Calculated results with some random noise added

When substitutional Sr on the Hf site directly beside Sc on the Hf sublattice in polar orthorhombic HfO2 is calculated with approximate HSE06, the 0/-1 charge-state transition energy above the VBM is 1.08 eV.
When N on O's site next to Si on Hf's site in HfZrO4 in Pc (an ordered alloy) is calculated with approximate HSE06, the thermodynamic charge transition level (+3/+2) from the valence band is 1.79 eV.
We ran approximate HSE06 on N at an O site paired with a P_Si substitution in HfSiO4 in I41/amd (remark: N_O–P_Si(+5) may not be converged) and found that its ε(+5/+2) − E_V is 0.88 eV.
When a vacancy left by a missing Ga atom paired with O substituting for N at nearest-neighbour distance in hexagonal GaN is calculated with approximate HSE06, the ε(0/-1) referenced to the valence band edge is 1.79 eV.
When the C-on-Al substitution as a nearest neighbour of the C_Al substitutional defect in alpha-Al2O3 is calculated with approximate HSE06, the ε(+4/+3) − E_V is -0.17 eV.
When one F atom in an interstitial position as a nearest neighbour of an extra F atom between lattice sites in 4H-SiC is calculated with approximate HSE06, the position of the 0/-2 level above the VBM is 1.97 eV.
When the Cu_Ga-Mg_Ga pair in zinc-blende GaAs is calculated with approximate HSE06, the transition level for -2/-3 relative to the VBM is 0.81 eV.